Estimated by a model fitted to DFT

PtSe2(0001)/hexagonal GaN(0001)B by estimated r2SCAN+rVV10 (remark: this method failed a lab check: work of separation) -> work of separation per unit area 0.68 J m⁻²
F-43m InAs(100) on Pm-3m Na3OCl(100) by estimated r2SCAN+rVV10 -> work of separation per unit area 1.41 J m⁻²
Fe3Al(100)/InN(10-10) by estimated r2SCAN+rVV10 (remark: this method failed a lab check: work of separation) -> work of separation per unit area 2.55 J m⁻²
Fm-3m ThP(100) on P4/mmm BaNb7O9(001) by estimated r2SCAN+rVV10 -> work of separation per unit area 1.99 J m⁻²
AlSb(111)A/cubic CdS(111)A by estimated r2SCAN+rVV10 -> work of separation per unit area 1.18 J m⁻²
YGe3(010)/Ir3Si(110) by estimated r2SCAN+rVV10 -> work of separation per unit area 5.03 J m⁻²
Fm-3m Yb(100) on Im-3m W(111) by estimated r2SCAN+rVV10 -> work of separation per unit area 2.75 J m⁻²
Zr(0001) on MgB-terminated MgB2(10−14) (aluminium diboride structure) by estimated r2SCAN+rVV10 (remark: this method has passed no lab check, and failed one on pairs that react) -> interface separation energy 3.7 J m⁻²
PtCoO2(0001)/CuS2(110) by estimated r2SCAN+rVV10 -> work of separation per unit area 3.52 J m⁻²
PtSn(10-10)/NbC(100) by estimated r2SCAN+rVV10 -> work of separation per unit area 1.22 J m⁻²
Fm-3m YH2(110) on P-4m2 CdZnTe2(100) [zincblende (110)] by estimated r2SCAN+rVV10 (remark: this method failed a lab check: work of separation) -> work of separation per unit area 1 J m⁻²
LaB6(111)/ZnCl2(110) by estimated r2SCAN+rVV10 (remark: this method failed a lab check: work of separation) -> work of separation per unit area 0.73 J m⁻²
RuAl(100)/BaCu2Se2(100) by estimated r2SCAN+rVV10 (remark: this method failed a lab check: work of separation) -> work of separation per unit area 3.13 J m⁻²
CuGaTe2(110)/trigonal SiO2(01-11) by estimated r2SCAN+rVV10 -> work of separation per unit area 0.69 J m⁻²
Fm-3m La(111) on I4/mcm TiSb2(101) by estimated r2SCAN+rVV10 -> work of separation per unit area 2.29 J m⁻²
AgAlS2(101)/Li2O(111) by estimated r2SCAN+rVV10 -> work of separation per unit area 0.42 J m⁻²